Estimates, from a fitted model

Quick answer: CaLa2CdS5 [I4/mcm] has a room-temperature ML-estimated lattice constant of 0.920 nm.
Quick answer: Co6BiSb [Fm-3m, #225] has a room-temperature ML-estimated lattice constant of 0.4986 nm.
Quick answer: Ca2PPd3 [R-3m, #166] has a room-temperature ML-estimated lattice constant of 0.4864 nm.